Properties predicted by machine learning for known or invented materials (not simulated directly):

Calculations on intermetallic TiNb₇Ga₈Co₁₂ [P4/mnc] with ML-r²SCAN yield a bulk modulus B of 190 GPa. With ML-r²SCAN, we obtain for amorphous Sb oxynitride with 35% N (remark: a learned potential made the glass) a predicted bandgap with tail states of 1.90 eV. Calculations on SiCr2O5 [Cm] with ML-r²SCAN yield a formation energy of -2.54 eV atom⁻¹. With ML-evGW0, we obtain for C₁₀H₉ClCuN₂O₅ [C2/m] a predicted energy gap of 4.21 eV. Calculations on the In₀.₅₆₂₅Al₀.₃₇₅Ga₀.₀₆₂₅As/Al₀.₇₅Ga₀.₂₅As₀.₀₆₂₅P₀.₉₃₇₅ interface on a (001) InP substrate with ML-HSE06 with spin–orbit coupling (remark: this method failed a lab check) yield an electron barrier from In₀.₅₆₂₅Al₀.₃₇₅Ga₀.₀₆₂₅As into Al₀.₇₅Ga₀.₂₅As₀.₀₆₂₅P₀.₉₃₇₅ of 0.00 eV. Calculations on ZrSnS₃ (zirconium tin sulfide) [Pnma] (at 300 K) with ML-r2SCAN+rVV10 yield an isotopically pure lattice thermal conductivity of 2.07 W/(m K). Calculations on 1L TiS₃ contacted by Pb (100) with ML-r2SCAN+rVV10 with HSE06 band edges (remark: this method failed a lab check) yield a Schottky barrier to the conduction band of 0.20 eV. Calculations on VAsO4 [P-1] with ML-HSE06 yield a high-frequency relative permittivity of 3.99.